Estimates from a network trained on simulations for possibly hypothetical materials (not first-principles results).

B₂MoSiO₈ (space group #14) was studied in ML-r2SCAN shifted to the HSE06 gap, where its birefringence (λ = 589 nm) equals 0.080.
Within ML-r2SCAN shifted to the HSE06 gap, CrRaO₄ (space group #63) is found to have a birefringence (λ = 589 nm) of 0.062.
Ca2MnZnO5 (space group Pnma) was studied in ML-r2SCAN+U shifted to the HSE06 gap, where its birefringence (λ = 589 nm) equals 0.096.
C₁₂H₁₇NO₅Ni (space group #2) was studied in ML-r2SCAN+rVV10 shifted to the HSE06 gap, where its birefringence (λ = 589 nm) equals 0.202.
Within ML-r2SCAN shifted to the HSE06 gap, Ca3SnO6 (space group P21/c) is found to have a birefringence (λ = 589 nm) of 0.064.
Within ML-r2SCAN shifted to the HSE06 gap, SrGd2SnO6 (space group R-3) is found to have a birefringence (λ = 589 nm) of 0.068.
Within ML-r2SCAN+rVV10 shifted to the HSE06 gap, C10H15N9Ca (space group P-1) is found to have a birefringence (λ = 589 nm) of 0.29.
Within ML-r2SCAN shifted to the HSE06 gap, Cu2NbO4F (space group P4/nmm) is found to have a birefringence (λ = 589 nm) of 0.161.
Ca₂YPo₄BiO₁₆ (space group #31) was studied in ML-r2SCAN+U shifted to the HSE06 gap, where its birefringence (λ = 589 nm) equals 0.188.
K5Rb5CePrCu2O10 (space group P-1) was studied in ML-r2SCAN shifted to the HSE06 gap, where its birefringence (λ = 589 nm) equals 0.087.
Within ML-r2SCAN+rVV10 shifted to the HSE06 gap, C16H16ClIO2S (space group P-1) is found to have a birefringence (λ = 589 nm) of 0.33.
Within ML-r2SCAN shifted to the HSE06 gap, In₆Si₂O₇ (space group #147) is found to have a birefringence (λ = 589 nm) of 0.64.
Within ML-r2SCAN+rVV10 shifted to the HSE06 gap, B₁₃H₁₂ClNO₂ (space group #2) is found to have a birefringence (λ = 589 nm) of 0.085.
Within ML-r2SCAN shifted to the HSE06 gap, V₂BiNa₂RbO₈ (space group #164) is found to have a birefringence (λ = 589 nm) of 0.041.
MnP2O4 (space group P42/m) was studied in ML-r2SCAN+U shifted to the HSE06 gap, where its birefringence (λ = 589 nm) equals 0.034.
Within ML-r2SCAN shifted to the HSE06 gap, sodium yttrium orthosilicate (space group #6) is found to have a birefringence (λ = 589 nm) of 0.0249.
C₅H₇BrSe₂ (space group #19) was studied in ML-r2SCAN+rVV10 shifted to the HSE06 gap, where its birefringence (λ = 589 nm) equals 0.192.
Within ML-r2SCAN+rVV10 shifted to the HSE06 gap, Ga₂PbBr₄ (space group #65) is found to have a birefringence (λ = 589 nm) of 0.042.
ZnV₂O₁₀W₂ (space group #43) was studied in ML-r2SCAN+U shifted to the HSE06 gap, where its birefringence (λ = 589 nm) equals 0.243.
ZnMg₆SiSe₈S₂ (space group #12) was studied in ML-r2SCAN+rVV10 shifted to the HSE06 gap, where its birefringence (λ = 589 nm) equals 0.089.
Within ML-r2SCAN shifted to the HSE06 gap, Li₃N₃Se (space group #1) is found to have a birefringence (λ = 589 nm) of 0.66.
Rb2SbCl3F2 (space group P-1) was studied in ML-r2SCAN+rVV10 shifted to the HSE06 gap, where its birefringence (λ = 589 nm) equals 0.142.
NiZnSi₂O₆ (space group #15) was studied in ML-r2SCAN+rVV10 shifted to the HSE06 gap, where its birefringence (λ = 589 nm) equals 0.037.
Within ML-r2SCAN+rVV10 shifted to the HSE06 gap, C₁₆H₁₄GeN₂Y₅ (space group #2) is found to have a birefringence (λ = 589 nm) of 0.36.